Estimated by a model fitted to DFT

## ZnGeP$_2$ (110)/La$_2$GeI$_2$ (0001) interface
estimated r2SCAN+rVV10 results
work of interfacial separation: 0.22 J m⁻²

## PtSi (101)/CoSn (10$\bar{1}$0) interface
estimated r2SCAN+rVV10 results
work of interfacial separation: 2.97 J m⁻²